Learned estimates of DFT results for known or invented materials (not first-principles results).

With ML-r2SCAN shifted to the HSE06 gap, we obtain for Bi3(TeO6)(BO3) (P63) a refractive index at 589 nm (across c) of 2.25. With ML-r2SCAN+rVV10 shifted to the HSE06 gap, we obtain for YTlTeS (R-3m, #166) a refractive index at 589 nm (across c) of 3.25. Calculations on Cr2Sc2YNaBaO12 (I-4m2, #119) with ML-r2SCAN shifted to the HSE06 gap yield a refractive index at 589 nm (across c) of 2.18. With ML-r2SCAN+rVV10 shifted to the HSE06 gap, we obtain for ReTlLiF6 (P-31c, #163) a refractive index at 589 nm (across c) of 1.61. Calculations on FrK2TaS4 (I-42m) with ML-r2SCAN+rVV10 shifted to the HSE06 gap yield a refractive index at 589 nm (across c) of 2.12. Calculations on AgLu(SeO4)2 (R-3) with ML-r2SCAN shifted to the HSE06 gap yield a refractive index at 589 nm (across c) of 1.81. Calculations on InSnTe3 (P-31m) with ML-r2SCAN+rVV10 shifted to the HSE06 gap yield a refractive index at 589 nm (across c) of 4.42. With ML-r2SCAN shifted to the HSE06 gap, we obtain for Sc4BeMgSe8 (R3m, #160) a refractive index at 589 nm (across c) of 2.86. Calculations on Sn2Ti2K2O7 (P-3m1, #164) with ML-r2SCAN shifted to the HSE06 gap yield a refractive index at 589 nm (across c) of 2.13. With ML-r2SCAN shifted to the HSE06 gap, we obtain for MgCaSiO4 (P3m1, #156) a refractive index at 589 nm (across c) of 1.67. Calculations on CuCrNaCl6 (P-31c, #163) with ML-r2SCAN+U shifted to the HSE06 gap yield a refractive index at 589 nm (across c) of 1.98. With ML-r2SCAN+rVV10 shifted to the HSE06 gap, we obtain for NbOF3 (P4_2/mnm, #136) a refractive index at 589 nm (across c) of 1.75. With ML-r2SCAN+rVV10 shifted to the HSE06 gap, we obtain for AgLiCl2 (I-42d, #122) a refractive index at 589 nm (across c) of 1.78. Calculations on AcRbSe2 (R-3m, #166) with ML-r2SCAN+rVV10 shifted to the HSE06 gap yield a refractive index at 589 nm (across c) of 2.31. With ML-r2SCAN+rVV10 shifted to the HSE06 gap, we obtain for K3ICl2 (P-3m1, #164) a refractive index at 589 nm (across c) of 1.64. With ML-r2SCAN+rVV10 shifted to the HSE06 gap, we obtain for Fr3Na2Pu2At2I9 (P4/mmm) a refractive index at 589 nm (across c) of 1.91. With ML-r2SCAN shifted to the HSE06 gap, we obtain for MnK2CsO2 (I4/mmm, #139) a refractive index at 589 nm (across c) of 2.00. With ML-r2SCAN shifted to the HSE06 gap, we obtain for V4Ca5O15 (P-3m1, #164) a refractive index at 589 nm (across c) of 2.08. With ML-r2SCAN shifted to the HSE06 gap, we obtain for Ba2SrTeO6 (I4/m) a refractive index at 589 nm (across c) of 1.90. Calculations on Mo8RuZr7O32 (I-42m, #121) with ML-r2SCAN+U shifted to the HSE06 gap yield a refractive index at 589 nm (across c) of 2.78. Calculations on W3Ca3Rb2O13 (R-3c, #167) with ML-r2SCAN shifted to the HSE06 gap yield a refractive index at 589 nm (across c) of 1.89. With ML-r2SCAN shifted to the HSE06 gap, we obtain for Cr12Ga2Fe3Se24 (I-4m2, #119) a refractive index at 589 nm (across c) of 3.44. Calculations on CaTiF6 (P-31c) with ML-r2SCAN+U shifted to the HSE06 gap yield a refractive index at 589 nm (across c) of 1.49. With ML-r2SCAN shifted to the HSE06 gap, we obtain for Mg2BaF6 (P-31m, #162) a refractive index at 589 nm (across c) of 1.40.